1. Sn2SO4 in Fddd, (111) surface, from the bulk band edges: ML-r²SCAN+rVV10 ionization energy 5.23 eV
2. MnFe6(PO4)8 in Pm, (110) slab, from the bulk band edges: ML-DFT-r2SCAN ionization energy 8.72 eV
3. NaTmP2S6 in P-1, (-112) slab, from the bulk band edges: ML-DFT-r2SCAN (remark: 4f levels left out) ionization energy 6.36 eV
4. NaZnInS3 in R3m, (01-15) surface, from the bulk band edges: ML-r²SCAN+rVV10 ionization energy 5.82 eV